Output of a DFT surrogate for materials that may not exist (not first-principles results)

Formula; Symmetry; Method; Permittivity at 633 nm (ε2)
YbFe2Si2; P4/mmm; ML-r2SCAN; 15.8
Ca₂Ir₂Ge₂B; C2/m; ML-r2SCAN; 12.3
AgZn4; I4/m; ML-r2SCAN; 17.5
SrSc₂W₂Sb; Cmcm; ML-r2SCAN; 17.1
YCoPtAg₂; I4̄m2; ML-r2SCAN; 19.0
PtGa₂; Cmcm; ML-r2SCAN; 18.9
ScYGe; P4/nmm; ML-r2SCAN; 18.1
Ti₂CrZnAs₂O₂; P4̄m2; ML-r2SCAN; 11.4
Ca₂Zn₂In₃Cu₄Rh₂; Pmma; ML-r2SCAN; 14.7
MgSnFe₃; Cmcm; ML-r2SCAN; 18.6
SrCa2In2Al2; R-3m; ML-r2SCAN; 29.2
SrCo₃In; Imma; ML-r2SCAN; 17.0
Nb₂CuZn₃; P6₃/mmc; ML-r2SCAN; 20.0
La₂AgCu₃; Fmmm; ML-r2SCAN; 7.5
ZrVFe; Cmcm; ML-r2SCAN; 29.3
SrAu3In2; Cmcm; ML-r2SCAN; 18.2
CaScRh; P4/nmm; ML-r2SCAN; 11.4
Cu5NiPd4; P4/mmm; ML-r2SCAN; 18.3
La₃BiPSn; P2₁/m; ML-r²SCAN+rVV10; 11.1
Ba₃Au₂Zn₂As₄; P3̄m1; ML-r²SCAN+rVV10; 10.8
La₄In₅Ga₂; P2/m; ML-r2SCAN; 19.5
YPt₃Sn; P4mm; ML-r2SCAN; 22.6
TmPtAgAu; Pmmm; ML-r2SCAN; 16.7
Y₂IrC; I4̄2d; ML-r2SCAN; 14.1